Output of a DFT surrogate:

Within ML-r2SCAN+rVV10, Y<sub>3</sub>RbC<sub>3</sub>Se<sub>14</sub> [P2<sub>1</sub>3] is found to have a predicted minimum direct band gap of 2.0 eV. Within ML-r2SCAN+rVV10, SrIrSb2 [Cmcm] is found to have a C<sub>33</sub> of 129 GPa.